# Values estimated by a neural network for real and hypothetical materials

With ML-r2SCAN+rVV10, we obtain for NaInSbH (space group P3m1) a mean electron mass of 0.114 electron masses.
Calculations on Fe7O8F6 (space group No. 6) with ML-r2SCAN+U yield a mean electron mass of 2.46 electron masses.
Calculations on W3AgO9F (space group No. 9) with ML-DFT-r2SCAN yield a mean electron mass of 1.82 electron masses.
Calculations on EuAsO2Br (space group No. 11) with ML-DFT-r2SCAN yield a mean electron mass of 0.97 electron masses.
Calculations on YbNaGeO4 (space group No. 62) with ML-DFT-r2SCAN yield a mean electron mass of 35 electron masses.
Calculations on Mo3La10O24 (space group No. 5) with ML-DFT-r2SCAN yield a mean electron mass of 16.1 electron masses.
Calculations on Ca2SrO3 (space group No. 14) with ML-DFT-r2SCAN yield a mean electron mass of 0.58 electron masses.
With ML-HSE06 with spin-orbit coupling where it matters, over all directions, we obtain for Sc3As5O12 (space group No. 156) a mean electron mass of 1.60 electron masses.